Machine-learning estimates, not calculations

compound	method	remark	W_sep [J m-2]
cubic TiC (100)/cubic LaRu2 (110) junction	surrogate r2SCAN+rVV10	-	3.1
hexagonal AuSn (10-11)/cubic BaZrO3 (100) junction	surrogate r2SCAN+rVV10	this method failed a lab check: work of separation	0.9